ML estimates for possibly hypothetical materials (not calculations)

cubic In2NiMgF6 (space group #225) was studied in ML-r2SCAN, where its electron polaron mass equals 1.5 m_e.

FrH2AsO4 (space group Pbcn) was studied in ML-r2SCAN, where its electron polaron mass equals 1.1 m_e.

Within ML-r2SCAN+rVV10 and r2SCAN, Tl2NbSCl5 (space group I4mm) is found to have an electron polaron mass of 2.9 m_e.

triclinic Tl2GeO3 (space group #2) was studied in ML-r2SCAN+rVV10 and r2SCAN, where its electron polaron mass equals 0.7 m_e.

orthorhombic CdLi2SiPo4 (space group #31) was studied in ML-r2SCAN, where its electron polaron mass equals 0.13 m_e.

monoclinic ZrLa2O5 (space group #15) was studied in ML-r2SCAN, where its electron polaron mass equals 2.0 m_e.

rhombohedral Cu6Sc4Ca5Ge3Se20 (space group #155) was studied in ML-r2SCAN, where its electron polaron mass equals 1.1 m_e.

K2BeCr7H7S16 (space group Pnma) was studied in ML-r2SCAN, where its electron polaron mass equals 3.1 m_e.

layered double perovskite Bi2CdCs4Cl12 was studied in ML-r2SCAN+rVV10 and r2SCAN, where its electron polaron mass equals 1.3 m_e.

Within ML-r2SCAN, triclinic Sn16Ge3PdSe30O10 (space group #2) is found to have an electron polaron mass of 0.8 m_e.

tetragonal calcium hydride bromide (CaHBr) (space group #129) was studied in ML-r2SCAN+rVV10 and r2SCAN, where its electron polaron mass equals 0.9 m_e.

Within ML-r2SCAN+rVV10 and r2SCAN, monoclinic NaBa7Cs7Fr2As8 (space group #14) is found to have an electron polaron mass of 0.37 m_e.